| compound | symmetry | method | remark | ω_max(Γ) [cm^-1] |
|---|---|---|---|---|
| Nd₂BiO | P4/nmm | ML-r2SCAN | without LO-TO splitting | 383 |